Neural-network predictions for known or invented materials (not simulated directly)

With ML-r2SCAN, we obtain for Y2Pd5Zn5 (Pmmm) a plasma frequency along the direction where it is lowest of 4.15 eV.